Estimates, from a fitted model

# ML-estimated highest phonon frequency [cm⁻¹]; ML-estimated Debye temperature [K]; ML-estimated bulk modulus B [GPa]; ML-estimated linear coefficient of thermal expansion [10⁻⁶/K]
CdYbO3 | 625 350 140 8
Cs2NaMnC6Nb6 | 767 340 100 12
Hf2Er2O7 | 796 460 180 8
RhNbTe4 | 255 190 46 13
Mg2As1.56V0.44O7 | 1021 530 90 6.9
Ru2MgO5 | 727 490 170 7.3
MnTeSe3 | 231 190 34 18
As0.4Ge0.376Si0.024In0.2Te | 277 180 36 15